Surrogate-model predictions

| crystal | method | remark | result |
|---|---|---|---|
| Ibam Ti6Ge5(110) on Fm-3m Ag(111) | ML-estimated r2SCAN+rVV10 | - | work of separation (WoS) 2.33 J m-2 |
| C2/m Pt3Si(10-1)/Fd-3m YPt2(100) junction | ML-estimated r2SCAN+rVV10 | - | work of separation (WoS) 3.83 J m-2 |
| Ia-3 Lu2O3(100)/Fm-3m PbTe(100) junction | ML-estimated r2SCAN+rVV10 | - | work of separation (WoS) 0.79 J m-2 |
| P-6m2 NbN(10-10) on P42/mnm IrO2(110) | ML-estimated r2SCAN+rVV10 | - | work of separation (WoS) 1.53 J m-2 |
| R-3m RbErO2(0001)/R-3m Ba2NF(0001) junction | ML-estimated r2SCAN+rVV10 | - | work of separation (WoS) 0.17 J m-2 |
| P4/mmm BaNb4O6(001)/C2/m Ga2O3(100) junction | ML-estimated r2SCAN+rVV10 | this method failed a lab check: work of separation | work of separation (WoS) 1.7 J m-2 |
| P-6m2 WC(10-10) on Fddd RuGa2(111) | ML-estimated r2SCAN+rVV10 | this method failed a lab check: work of separation | work of separation (WoS) 2.72 J m-2 |
| R-3c Ni3C(11-23)/P2/c ScTaO4(010) junction | ML-estimated r2SCAN+rVV10 | this method failed a lab check: work of separation | work of separation (WoS) 1.14 J m-2 |
| P4/mmm BaNb7O9(001)/Fd-3m MgRh2O4(100) junction | ML-estimated r2SCAN+rVV10 | this method failed a lab check: work of separation | work of separation (WoS) 2.68 J m-2 |
| R-3m Sb2Te3(0001)/R-3m RbLuSe2(0001) junction | ML-estimated r2SCAN+rVV10 | - | work of separation (WoS) 0.31 J m-2 |
| I4/mmm WSi2(110)/P63/mmc K3As(10-10) junction | ML-estimated r2SCAN+rVV10 | this method failed a lab check: work of separation | work of separation (WoS) 0.97 J m-2 |
| P-3m1 MgBe2N2(0001)/P-3c1 Mg4Nb2O9(0001) junction | ML-estimated r2SCAN+rVV10 | - | work of separation (WoS) 1.55 J m-2 |
| Pnma IrGe(101) on I4/mcm CoSn2(110) | ML-estimated r2SCAN+rVV10 | - | work of separation (WoS) 2.23 J m-2 |
| R-3 Ba2BiSbO6(01-12)/Pbca PdSe2(001) junction | ML-estimated r2SCAN+rVV10 | - | work of separation (WoS) 0.56 J m-2 |
| Pm-3m LaZn(110)/Fm-3m Cu(100) junction | ML-estimated r2SCAN+rVV10 | - | work of separation (WoS) 2.61 J m-2 |
| Cmcm HfGe2(010)/Fm-3m BaO(100) junction | ML-estimated r2SCAN+rVV10 | this method failed a lab check: work of separation | work of separation (WoS) 1.9 J m-2 |
| P63/mcm Hf5Si3(0001)/Fm-3m Co2FeAl(111) junction | ML-estimated r2SCAN+rVV10 | - | work of separation (WoS) 4.39 J m-2 |
| Na(110) on SrMoO4(112) | ML-estimated r2SCAN+rVV10 | this method failed a lab check: a work of adhesion's change between two substrates | interfacial cleavage energy 0.66 J m-2 |
| P63/mmc Cd(10-10) on Fm-3m DyH2(110) | ML-estimated r2SCAN+rVV10 | - | work of separation (WoS) 1.18 J m-2 |
| I4/mmm TiH2(101)/I4/mmm NbGa3(001) junction | ML-estimated r2SCAN+rVV10 | - | work of separation (WoS) 2.51 J m-2 |
| I4/mmm Gd2BiO2(101)/Pmn21 Cu2ZnSiS4(010) junction | ML-estimated r2SCAN+rVV10 | this method failed a lab check: work of separation | work of separation (WoS) 0.79 J m-2 |
| P42/mnm Ti2N(210) on Immm Ti3B4(001) | ML-estimated r2SCAN+rVV10 | - | work of separation (WoS) 3.23 J m-2 |
| P6/mmm BaAg5(10-10)/I-42d CdSnP2(101) junction | ML-estimated r2SCAN+rVV10 | this method failed a lab check: work of separation | work of separation (WoS) 1.58 J m-2 |
| F-43m ZrCoBi(100)/I4/mmm Ba2ZrO4(001) junction | ML-estimated r2SCAN+rVV10 | - | work of separation (WoS) 1.35 J m-2 |